Machine-learning estimates, not calculations

At the estimated r2SCAN+rVV10 level, a film of WSi2 (110) on Ir (111) shows a work of separation (WoS) of 5.45 J m⁻².
According to estimated r2SCAN+rVV10, P63/mmc Be(10-10) on I-4 BPO4(100) (remark: this method failed a lab check: work of separation) has a work of separation (WoS) of 0.69 J m⁻².
At the estimated r2SCAN+rVV10 level, a film of BaNbO3 (100) on Na (110) shows a work of separation (WoS) of 0.69 J m⁻².
At the estimated r2SCAN+rVV10 level, P-4m2 AlInP2(100) [zincblende (110)] on Pnma NdGaO3(001) shows a work of separation (WoS) of 1.93 J m⁻².
At the estimated r2SCAN+rVV10 level, a film of HfMo2 (100) on Sr3Ti2O7 (001) (remark: this method failed a lab check: work of separation) shows a work of separation (WoS) of 2.44 J m⁻².
At the estimated r2SCAN+rVV10 level, a film of Ti2GaC (0001) on Ti (0001) shows a work of separation (WoS) of 4.39 J m⁻².
According to estimated r2SCAN+rVV10, a film of Ta (110) on SnTe (111) (remark: this method failed a lab check: work of separation) has a work of separation (WoS) of 2.61 J m⁻².
According to estimated r2SCAN+rVV10, Fm-3m AcH2(111) on Pmmm KAuO2(001) (remark: this method failed a lab check: work of separation) has a work of separation (WoS) of 0.1 J m⁻².
At the estimated r2SCAN+rVV10 level, P63/mmc LaSeF(10-10) on Pnma MoO3(100) shows a work of separation (WoS) of 0.44 J m⁻².
According to estimated r2SCAN+rVV10, the interface between Pt3Sn (111) and KBr (110) (remark: this method failed a lab check: a work of adhesion's change between two substrates) has an interfacial cleavage energy of 0.55 J m⁻².
According to estimated r2SCAN+rVV10, a film of Pd3Sn (111) on TmTl (100) has a work of separation (WoS) of 3.22 J m⁻².
According to estimated r2SCAN+rVV10, a film of DyH2 (111) on PrMg2 (110) has a work of separation (WoS) of 1.42 J m⁻².
At the estimated r2SCAN+rVV10 level, the interface between Ag (111) and YSi (010) (remark: this method has passed no lab check, and failed one on pairs that react) shows an interfacial cleavage energy of 1.82 J m⁻².
At the estimated r2SCAN+rVV10 level, a film of MgCl2 (0001) on CsF (100) shows a work of separation (WoS) of 0.18 J m⁻².
At the estimated r2SCAN+rVV10 level, a film of Te (10-10) on ZrSiO4 (110) shows a work of separation (WoS) of 0.29 J m⁻².
According to estimated r2SCAN+rVV10, a film of FePt (100) on Fe (110) has a work of separation (WoS) of 4.43 J m⁻².